Estimates, from a fitted model

# ML-estimated average atomic volume [Å^3]; ML-estimated heat of formation [eV/atom]; ML-estimated thermal conductivity k [W/(m K)]
Cs₃.₉₆Li₀.₀₄HgSe₄HO₀.₅: 35.0, -0.97, 0.343
C₃AsH₄N₂F₆: 11.37, -0.97, 1.53
Li₂MgPt: 14.78, -0.51, 95
LiClO₀.₇₅S₂.₂₅: 21.3, -0.95, 1.36
Te5Ru3C8: 19.71, 0.38, 9.3
B₁₈CSi₄Tb: 10.09, -0.18, 16.2
FeP₂GeO₉: 12.18, -2.19, 3.44
Rb₃BSb₂: 39.0, -0.35, 1.06
Rb₂WH₆SO₁₀: 12.97, -1.57, 0.83
Ca₃V₆N₈O₆: 12.45, -1.72, 4.29
Cs₃Mo₂BrS₇: 31.7, -1.07, 0.77
InVS2O8: 13.45, -1.74, 2.36
CsTmSCl2O3: 23.8, -2.35, 1.06
VSeO₅: 13.19, -1.54, 2.84
Al₃VO₇: 11.06, -3.08, 5.00
Sn₂H₃GePO₃Br₂: 18.18, -0.96, 1.28
MgH₅C₄N₉: 10.92, -0.05, 3.30
ZnTe₃As: 29.0, -0.20, 0.87
CuS₃I: 25.0, -0.13, 1.42
Hg₃Cl₂H₅C₇ (space group P-1, #2): 14.66, 0.10, 1.47
Ca₃MgPtO₆: 12.09, -2.60, 2.52
HgH6C2SClN: 12.40, -0.20, 0.86
Tl₆SeO₁₂: 13.75, -0.83, 2.34
YAgAs₂: 20.3, -0.82, 17.6